Machine-learning estimates, not calculations

1. interface between Ag(111) and WO2(100) (tugarinovite type): ML-r2SCAN+rVV10 (remark: this method has passed no lab check, and failed one on pairs that react) work of interfacial separation per unit area 1.1 J m⁻²
2. Cu2CdGeTe4(110) with a Cr(100) overlayer: ML-r2SCAN+rVV10 (remark: this method failed a lab check: work of separation) interface separation energy 1.9 J m⁻²
3. TbNiSb(110) with an In(001) overlayer: ML-r2SCAN+rVV10 (remark: this method failed a lab check: work of separation) interface separation energy 1.4 J m⁻²
4. P-6m2 WC(11-20) on Fd-3m MgCu2(111): ML-r2SCAN+rVV10 interface separation energy 3.5 J m⁻²
5. Ru(0001) with a cubic La(110) overlayer: ML-r2SCAN+rVV10 interface separation energy 3.4 J m⁻²
6. Pmmn RuB2(110) on Fm-3m Al(110): ML-r2SCAN+rVV10 interface separation energy 2.8 J m⁻²
7. Ba2Bi2O5(100) with an Ir3Si4(100) overlayer: ML-r2SCAN+rVV10 (remark: this method failed a lab check: work of separation) interface separation energy 1.6 J m⁻²
8. La2Sn2O7(100) with a CaO(100) overlayer: ML-r2SCAN+rVV10 interface separation energy 1.2 J m⁻²